Estimated by a model fitted to DFT

ML-predicted HSE06 gives the K_i-Ti_Hf complex in monoclinic hafnium oxide in P21/c a complex binding energy for Ti_Hf′′ + K_i^• ⇌ (Ti_Hf-K_i)′ (positive means attraction) of 1.14 eV.
ML-estimated HSE06 gives interstitial Cl next to interstitial Fe in wurtzite AlN in P63mc a complex binding energy for EF at the CBM (positive means attraction) of 0.6 eV.
surrogate HSE06 gives the Pd_Ge-P_Si complex in zincblende SiGe (an ordered alloy) a complex binding energy for P_Si^• + Pd_Ge′ ⇌ (P_Si-Pd_Ge)^× (positive means attraction) of 0.74 eV.
ML-predicted HSE06 predicts that the v_N-Sb_Ga complex in alpha-gallium nitride has a complex binding energy for EF at midgap (positive means attraction) of -0.3 eV.
ML-predicted HSE06 gives interstitial C next to interstitial Fe in C in Fd-3m a complex binding energy for EF at the CBM (positive means attraction) of 4.23 eV.
ML-predicted HSE06 gives the O_Se-As_W complex in 2H-tungsten diselenide a complex binding energy for As_W^× + O_Se^× ⇌ (As_W-O_Se)^× (positive means attraction) of 0.05 eV.
ML-HSE06 gives the Si_P-O_P complex in zincblende indium phosphide a complex binding energy for EF at midgap (positive means attraction) of 0.42 eV.
estimated HSE06 predicts that the Ga_Cd-C_Te complex in zincblende cadmium telluride in F-43m has a complex binding energy for neutral pair from neutral constituents (positive means attraction) of 1.37 eV.
ML-estimated HSE06 predicts that the Cu_i-Mo_Ga complex in cubic gallium phosphide has a complex binding energy for neutral pair from neutral constituents (positive means attraction) of 1.22 eV.
surrogate HSE06 predicts that the Na_Y-F_O complex in cubic yttrium oxide in Ia-3 has a complex binding energy for F_O^• + Na_Y′′ ⇌ (F_O-Na_Y)′ (positive means attraction) of 1.01 eV.
ML-predicted HSE06 predicts that the N_i-Mn_Si complex in HfSiO4 (hafnium silicate) in I41/amd has a complex binding energy for Mn_Si′′ + N_i′ ⇌ (Mn_Si-N_i)′′′ (positive means attraction) of -0.18 eV.
estimated HSE06 gives the O_i-Zr_Ga complex in zincblende gallium arsenide in F-43m a complex binding energy for neutral pair from neutral constituents (positive means attraction) of 0.35 eV.